Machine-learning estimates for possibly hypothetical materials

Q: What does ML-r2SCAN give for YCr6GaGe5 in Pm?
A: The root mean square (RMS) electron velocity on the Fermi surface is 2.2 ×10⁵ m/s.

Q: What does ML-r2SCAN give for ScMg2Co in P4mm?
A: The root mean square (RMS) electron velocity on the Fermi surface is 5.7 ×10⁵ m/s.

Task: estimate the ML-r2SCAN result for HoZn2 in Imma.
Answer: root mean square (RMS) electron velocity on the Fermi surface 5.1 ×10⁵ m/s

Task: estimate the ML-r2SCAN result for BaLa6Ni2AgAu2 in R-3.
Answer: root mean square (RMS) electron velocity on the Fermi surface 2.6 ×10⁵ m/s

Task: estimate the ML-r2SCAN result for Ba2Pt4CuIn3 in P-4m2.
Answer: root mean square (RMS) electron velocity on the Fermi surface 5.9 ×10⁵ m/s

Q: What does ML-r2SCAN give for FeNbCu2Si4 in P4mm?
A: The root mean square (RMS) electron velocity on the Fermi surface is 3.4 ×10⁵ m/s.

Task: estimate the ML-r2SCAN+rVV10 result for AcCa2Ir in Cmcm.
Answer: root mean square (RMS) electron velocity on the Fermi surface 3.4 ×10⁵ m/s

Task: estimate the ML-r2SCAN result for Hf2Mn2C2N in C2/m.
Answer: root mean square (RMS) electron velocity on the Fermi surface 3.4 ×10⁵ m/s